Predictions of a model fitted to DFT for possibly hypothetical materials (not first-principles results)

Calculations on interstitial Sr diffusion in SrLa$_2$Ir (R$\bar{3}$m) (path: the easiest) with ML-r2SCAN on a learned potential's paths yield a barrier height for migration of 0.34 eV.
Calculations on interstitial Sb diffusion in In$_4$SbTe$_3$ (Pmc2$_1$) (path: the easiest) with ML-r2SCAN+rVV10 on a learned potential's paths yield a barrier height for migration of 0.51 eV.
With ML-r2SCAN on a learned potential's paths, we obtain for Co vacancy hopping in LuCo$_3$Cr$_4$O$_{12}$ (Im$\bar{3}$) (ion charge: 2, path: the easiest) a barrier height for migration of 2.16 eV.
Calculations on O vacancy hopping in yttrium orthotantalate (C2/c) (ion charge: -2, path: the easiest) with ML-HSE06 on a learned potential's paths yield a barrier height for migration of 0.73 eV.
Calculations on Cu vacancy hopping in CZGeSe (I$\bar{4}$) (ion charge: 1, path: the easiest) with ML-HSE06 on a learned potential's paths yield a barrier height for migration of 0.97 eV.
With ML-r2SCAN on a learned potential's paths, we obtain for Cd vacancy hopping in cadmium aluminum oxide (Pnma) (ion charge: 2, path: the easiest) a barrier height for migration of 0.65 eV.
With ML-r2SCAN on a learned potential's paths, we obtain for V_{C} migration in NpHfC2 (R-3m) (path: the easiest) a barrier height for migration of 3.24 eV.
With ML-r2SCAN on a learned potential's paths, we obtain for Se migration by the interstitial mechanism in Cd3TeSe2 (Imm2) (charge: 1, path: the easiest) a barrier height for migration of 0.37 eV.
Calculations on interstitial Pd diffusion in HfTiZnGaPd$_4$ (Cmce) (path: the easiest) with ML-r2SCAN on a learned potential's paths yield a barrier height for migration of 0.29 eV.
With ML-r2SCAN+rVV10 on a learned potential's paths, we obtain for As vacancy hopping in Sr$_3$Y$_2$As$_4$ (C2/c) (ion charge: -3, path: the easiest) a barrier height for migration of 1.35 eV.
With ML-r2SCAN on a learned potential's paths, we obtain for Zn vacancy hopping in Zn$_3$(BO$_3$)(VO$_4$) (Cm) (ion charge: 2, path: the easiest) a barrier height for migration of 0.73 eV.
With ML-HSE06 on a learned potential's paths, we obtain for Y vacancy hopping in YWO$_3$N (P1) (ion charge: 3, path: the easiest) a barrier height for migration of 2.86 eV.